# Approximate values from a learned model for materials that may not exist (not calculations)

compound & symmetry & system & method & remark & result \\
\hline
Mg$_2$Sc$_2$O$_5$/4H-SiC stack & - & - & ML-r2SCAN with hybrid band edges & a learned potential made the glass; this method failed a lab check & conduction band offset (CBO, Mg$_2$Sc$_2$O$_5$ relative to 4H-SiC) 0.46 eV \\
PbBrF$_5$ & P$\bar{1}$ & (100)-oriented surface & ML-r2SCAN meta-GGA & - & surface energy 0.14 J/m2 \\
a-GaSi$_4$ & - & - & ML-r2SCAN+rVV10 & a learned potential made the glass & E-modulus 98 GPa \\
Ga$_{0.3125}$Al$_{0.6875}$Sb/In$_{0.1875}$Al$_{0.8125}$As$_{0.5}$Sb$_{0.5}$, (001) orientation, at the in-plane lattice constant of InAs & - & - & ML-HSE06+SOC & this method failed a lab check & CBO (In$_{0.1875}$Al$_{0.8125}$As$_{0.5}$Sb$_{0.5}$ − Al$_{0.6875}$Ga$_{0.3125}$Sb) -0.19 eV \\
Ti3Pd on amorphous ZrO2 & - & - & ML-r2SCAN meta-GGA & a learned potential made the glass & unrelaxed W$_{sep}$ 4.09 J/m2 \\
TaSiB4Pt2W & Pm & - & ML-r2SCAN meta-GGA & - & formation energy per atom -0.38 eV atom⁻¹ \\
BaZnGaF$_7$ & P2$_1$/c & $\mathrm{O_{F}}$ center & ML-r2SCAN with HSE06 band edges & further charges may be stable & trap level E$_t$ − E$_v$ (1+/0) 1.11 eV \\
Al$_{0.3125}$In$_{0.6875}$P/Ga$_{0.875}$Al$_{0.125}$As, (001) orientation, at the in-plane lattice constant of InP & - & - & ML-HSE06+SOC & this method failed a lab check & VBO (In$_{0.6875}$Al$_{0.3125}$P − Al$_{0.125}$Ga$_{0.875}$As) -0.60 eV \\
Ca3Al2N4 & P-3m1 & - & ML-HSE06 hybrid DFT & without LO-TO splitting & highest-frequency Γ mode without LO–TO splitting 784 1/cm \\
Ge$_6$Hf$_2$O & Pmm2 & - & ML-r2SCAN meta-GGA & - & shear modulus 71 GPa \\
CaRhC & P4/mmm & - & ML-r2SCAN meta-GGA & - & formation energy per atom -0.22 eV atom⁻¹ \\
a-Te-Se-B (27 at.% Se and 10 at.% B, balance Te) & - & - & ML-r2SCAN+rVV10 & a learned potential made the glass & E-modulus 18.3 GPa \\
thallium(10$\bar{1}$0) contact to germanium(110) & - & - & ML-r2SCAN+rVV10 with HSE06 band edges & this method failed a lab check & E$_c$ − E$_F$ at the interface 0.75 eV \\
Y7Ag2B21MoO46 & C2 & N on O's site & ML-r2SCAN with HSE06 band edges & further charges may be stable & trap level E$_t$ − E$_v$ (0/1−) 1.56 eV \\
La$_3$Zn$_2$Sn$_2$ & Immm & - & ML-r2SCAN meta-GGA & - & formation energy per atom -0.72 eV atom⁻¹ \\
CaPt$_2$AuB & P4mm & - & ML-r2SCAN meta-GGA & - & Drude plasma energy ħΩ_p 4.03 eV \\